Compound & Functional & Remark & Separation energy per unit area [J/m2] \\
\hline
CaPS$_3$ in bilayer form & ML-r2SCAN+rVV10 & this method failed a lab check & 0.20 \\
Na$_2$CdSe$_2$O$_6$(H$_2$O)$_2$ in bilayer form & ML-r2SCAN+rVV10 & this method failed a lab check & 0.33 \\
CoSe in bilayer form & ML-r2SCAN+rVV10 & this method failed a lab check & 0.38 \\
bilayer Pd2TlS3 & ML-r2SCAN+rVV10 & this method failed a lab check & 0.50 \\